Surrogate-model predictions

{"formula": "4H-SiC", "case": "C_Si substitution paired with platinum replacing a silicon atom", "xc": "estimated HSE06", "charge-neutral pair binding energy [eV]": 0.42}